LaY2Cu2GeO9 [Cc, No. 9] was studied in ML-r2SCAN + SOC, where its SOC-induced valence-band spin splitting equals 0.30 meV.